AlLaZnZr₂ (space group P4/mmm) by ML-DFT-r2SCAN => reflectivity at 550 nm 56.9 %
Ge₃PdY₂ (space group Fmmm) by ML-DFT-r2SCAN => reflectivity at 550 nm 50.5 %
Co₂GaY (space group R-3m) by ML-DFT-r2SCAN => reflectivity at 550 nm 53.9 %
Cu₄MgRh (space group F-43m) by ML-DFT-r2SCAN => reflectivity at 550 nm 63.6 %
ScAu4Pd (space group F-43m) by ML-DFT-r2SCAN => reflectivity at 550 nm 57.0 %
BeC₂PtRh₁₂Ti₂ (space group C2/m) by ML-DFT-r2SCAN => reflectivity at 550 nm 64.7 %
IrPd₃Rh₆Si₁₁ (space group Pm-3) by ML-DFT-r2SCAN => reflectivity at 550 nm 46.6 %
Cr₁₆GaLa₃Mo₄ (space group F-43m) by ML-DFT-r2SCAN => reflectivity at 550 nm 60.3 %
Co₂Sc₂V (space group Pmm2) by ML-DFT-r2SCAN => reflectivity at 550 nm 56.2 %
Ca₄MgRu (space group C2/c) by ML-DFT-r2SCAN => reflectivity at 550 nm 59.8 %
Bi₂SZr₈ (space group C2/m) by ML-DFT-r2SCAN => reflectivity at 550 nm 52.3 %
Pt₅TaV₂ (space group Immm) by ML-DFT-r2SCAN => reflectivity at 550 nm 56.7 %
AsRuSi (space group Cm) by ML-r2SCAN+rVV10 => reflectivity at 550 nm 43.8 %
Tm2Ir3Ge5 (space group R-3c) by ML-DFT-r2SCAN => reflectivity at 550 nm 43.1 %
CrRh₅Ti₆ (space group Cmmm) by ML-DFT-r2SCAN => reflectivity at 550 nm 54.9 %
SrMg2Ti2 (space group I4/mmm) by ML-DFT-r2SCAN => reflectivity at 550 nm 60.7 %
La2Pd8Ge (space group Immm) by ML-DFT-r2SCAN => reflectivity at 550 nm 51.5 %
CoHf₃N (space group Cmcm) by ML-DFT-r2SCAN => reflectivity at 550 nm 50.3 %
CaRh₃Sc₂ (space group P4/mmm) by ML-DFT-r2SCAN => reflectivity at 550 nm 47.3 %
AgGe₃La₂Pd₄ (space group Cm) by ML-DFT-r2SCAN => reflectivity at 550 nm 46.8 %
C₂Sn₃Zn₃ (space group P-62m) by ML-DFT-r2SCAN => reflectivity at 550 nm 61.8 %
GaIn₁₅La₅Pt₄ (space group I4mm) by ML-DFT-r2SCAN => reflectivity at 550 nm 57.1 %
Ni2PdGe2 (space group Pm) by ML-DFT-r2SCAN => reflectivity at 550 nm 53.5 %
Co₃Ni₁₈Pt₉Si₂ (space group I4/mmm) by ML-DFT-r2SCAN => reflectivity at 550 nm 66.2 %
Ir₅Ru₃ (space group Cmmm) by ML-DFT-r2SCAN => reflectivity at 550 nm 75.7 %
GeSc₆Se₅ (space group C2/m) by ML-DFT-r2SCAN => reflectivity at 550 nm 26.1 %
GeZn₃ (space group Pmmm) by ML-DFT-r2SCAN => reflectivity at 550 nm 76.0 %
FePdZn₂ (space group R-3m) by ML-DFT-r2SCAN => reflectivity at 550 nm 58.4 %
Ba3Au (space group Cmcm) by ML-r2SCAN+rVV10 => reflectivity at 550 nm 61.9 %
PtRuScY (space group F-43m) by ML-DFT-r2SCAN => reflectivity at 550 nm 46.6 %
WMoCr (space group I4mm) by ML-DFT-r2SCAN => reflectivity at 550 nm 58.9 %
C₃ScTa₂Ti (space group Cm) by ML-DFT-r2SCAN => reflectivity at 550 nm 44.9 %